Machine-learning estimates, not calculations

Compound & System & Method & Remark & +1/0 charge-state transition energy above the VBM [eV] \\
\hline
polar orthorhombic HfO2 & La_Hf substitutional defect as a nearest neighbour of Li substituting for Hf & ML-HSE06 & shallow levels aren't counted & 0.57 \\